ML estimates for known or invented materials

With ML-r²SCAN+U, we obtain for an As₂MgO₆(010) slab [C2/c, monoclinic] (from the bulk band edges) a VBM depth below vacuum of 9.4 eV.
Calculations on C₁₀H₇F₃N₂O₂ [P2₁, monoclinic] with ML-r²SCAN+rVV10 yield a conduction-band effective mass of 7 m_0.
With ML-HSE06 with spin–orbit coupling, we obtain for the interface of GaAs with In₀.₀₆₂₅Al₀.₆₂₅Ga₀.₃₁₂₅As, (001) orientation, at the in-plane lattice constant of In₀.₅₆₂₅Al₀.₄₃₇₅P (remark: this method failed a lab check) a conduction-band offset (In₀.₀₆₂₅Al₀.₆₂₅Ga₀.₃₁₂₅As minus GaAs) of 0.4 eV.
Calculations on Ni5Sn2H6C4O16 [C2/m] with ML-r²SCAN+U yield an estimated band gap E_g of 3.0 eV.